At the ML-r²SCAN with HSE06 band edges level, Mg on Be's site in MgBeTeS4 (P21/m) (in the growth that favours it most) (remark: further charges may be stable) shows a formation energy with the Fermi level at midgap of 0.43 eV.

According to ML-r2SCAN, TaH38C20N8 (C2/m) has a static relative permittivity of 4.25.

According to ML-r²SCAN+rVV10, amorphous Te28S72 (remark: a learned potential made the glass) has a modulus of elasticity in tension of 13.4 GPa.

At the ML-r²SCAN+rVV10 with HSE06 band edges level, tetragonal KN3 (100) with a hexagonal K3Bi (0001) overlayer shows a barrier height for holes going from K3Bi to KN3 of 3.45 eV.

According to ML-r2SCAN, Rb4Na2TaNbTe4S4 (Pnma) has an isotropic average of the lattice thermal conductivity tensor at 300 K without isotopic disorder (phonon Boltzmann equation, r2SCAN meta-GGA) of 0.317 W m-1 K-1.

According to ML-r2SCAN, NaP3H16C9N4 (C2/c) has an E_form of -0.11 eV/atom.

According to ML-r²SCAN with HSE06's shift, hafnium lanthanum silicon oxide glass (La/(Hf+La+Si) = 0.35, Si/(Hf+La+Si) = 0.14) (remark: a learned potential made the glass; this method failed a lab check) has a predicted E_g (Tauc) of 5.64 eV.

According to ML-r²SCAN+rVV10, KAgCl4 (100) (C2/c) has an ionization potential of 7.56 eV.

At the ML-HSE06 level, amorphous Si81Ta19 oxynitride with 14% N (remark: a learned potential made the glass) shows a predicted E_g including tail states of 3.79 eV.

According to ML-r2SCAN, Ru2PtSe (Pmc21) has an E_form of 0.01 eV/atom.

According to ML-r²SCAN+rVV10, Ni(111) on PtSi(011) (MnP structure) (remark: this method failed a lab check) has an ideal work of separation of 3.35 J m⁻².

According to ML-HSE06 + SOC, In0.4375Al0.5625As/Al0.25Ga0.75As on GaSb(001) (remark: this method failed a lab check) has a barrier height for electrons going from In0.4375Al0.5625As to Al0.25Ga0.75As of -0.26 eV.

At the ML-r²SCAN, without spin-orbit coupling, over all directions level, Cu2MnO4 (I41/a) shows a CBM effective mass of 1.93 m_0.

At the ML-r2SCAN level, SnVO2 (11-1) (P1) shows a surface energy σ of 0.59 J m⁻².

At the ML-r²SCAN+D3 level, amorphous Se32As28Sb6Te23S11 (remark: a learned potential made the glass) shows a formation energy per atom of 0.01 eV/atom.

At the ML-r²SCAN+rVV10 level, Br and Rb on each other's sites in Rb2LiGdBr6 (Fm-3m) (charge: 0) shows a ΔE for site exchange of a nearby atom pair of 3.44 eV.